Estimated by a model fitted to DFT

Formula & Functional & Remark & Work of separation [J/m²] \\
\hline
orthorhombic TaNi3(010)/orthorhombic Pd3S(110) interface & ML-estimated r2SCAN+rVV10 & - & 4.4 \\
cubic ThSe(100)/orthorhombic CdP2(100) interface & ML-estimated r2SCAN+rVV10 & this method failed a lab check: work of separation & 0.73 \\
hexagonal Co(10-10)/tetragonal KrF2(101) interface & ML-estimated r2SCAN+rVV10 & this method failed a lab check: work of separation & 3.3 \\
cubic ScAl3(110)/tetragonal AgAlSe2(101) interface & ML-estimated r2SCAN+rVV10 & this method failed a lab check: work of separation & 1.65 \\
film of Fe(110) on KTaO3(110) & ML-estimated r2SCAN+rVV10 & this method failed a lab check: a work of adhesion's change between two substrates & 1.24 \\
Pnma BaCu2S2(101) on P-421m BaTe3(100) & ML-estimated r2SCAN+rVV10 & - & 0.56 \\
F-43m InP(111)B on P4/mmm K2PdCl4(100) & ML-estimated r2SCAN+rVV10 & - & 0.35 \\
cubic Ni3Ge(110)/cubic ScS(100) interface & ML-estimated r2SCAN+rVV10 & - & 2.57 \\
hexagonal MnAs(10-11)/tetragonal TiAlN2(001) [rock salt (100)] interface & ML-estimated r2SCAN+rVV10 & - & 1.8 \\
cubic Au(110)/orthorhombic YGe3(001) interface & ML-estimated r2SCAN+rVV10 & - & 2.19 \\
P63/mmc NiAs(10-10) on Fdd2 Ag2O3(010) & ML-estimated r2SCAN+rVV10 & this method failed a lab check: work of separation & 4.31 \\
trigonal PdTe2(0001)/hexagonal ScTe(10-10) interface & ML-estimated r2SCAN+rVV10 & - & 0.52 \\
rhombohedral Bi(01-12)/rhombohedral CaSnO3(10-14) interface & ML-estimated r2SCAN+rVV10 & this method failed a lab check: work of separation & 0.48 \\
cubic PtAl(100)/tetragonal Ti5Si4(101) interface & ML-estimated r2SCAN+rVV10 & - & 3.07 \\
cubic CsCl(100)/rhombohedral NaErS2(10-14) interface & ML-estimated r2SCAN+rVV10 & - & 0.4 \\
cubic CuS2(110)/cubic Li2Se(110) interface & ML-estimated r2SCAN+rVV10 & this method failed a lab check: work of separation & 0.96 \\